Estimates, from a fitted model

Table. ML-estimated band gap [eV].
Li0.97Au0.03BeAs | 1.6
Rb1.98K0.02TeBr6 | 2.0
Mn2GeTe4 | 0.73
RbSmZn2Cl2O3 | 5.0
Pnma CaFeSeS0.01O0.99 | 1.9
Ni0.03Fe0.97BiO3 | 2.3
Li0.28Ag0.72InSe2 | 1.5
Pr(AlS2)3 | 2.9